## Ti2GaN(0001) [P63/mmc] deposited on In(101) [I4/mmm]
ML-r2SCAN+rVV10 results
ΔΦ (film relative to the substrate): 0.86 eV

## Ag(111) [Fm-3m] deposited on RuAl(110) [Pm-3m], lattice match 2
ML-r2SCAN+rVV10 results
ΔΦ (film relative to the substrate): -0.33 eV

## MoO2(100) [P42/mnm] deposited on WTe2(001) [P21/m]
ML-r2SCAN+rVV10 results
ΔΦ (film relative to the substrate): 1.46 eV

## CaAg(001) [Cmcm] deposited on TaP(103) [I41md]
ML-r2SCAN+rVV10 results
ΔΦ (film relative to the substrate): -1.86 eV

## Fm-3m Co2MnSi(110) on P6/mmm TaB2(0001), fit 3
ML-r2SCAN+rVV10 results
ΔΦ (film relative to the substrate): -0.15 eV

## Pm-3m ErMg(111) on R-3m Ru8C5(0001)
ML-r2SCAN+rVV10 results
ΔΦ (film relative to the substrate): -2.23 eV

## Co2FeAl(111) [Fm-3m] deposited on Zn(0001) [P63/mmc]
ML-r2SCAN+rVV10 results
ΔΦ (film relative to the substrate): -0.17 eV

## Co2B(101) [I4/mcm] deposited on CuS(0001) [P63/mmc]
ML-r2SCAN+rVV10 results
ΔΦ (film relative to the substrate): 0.79 eV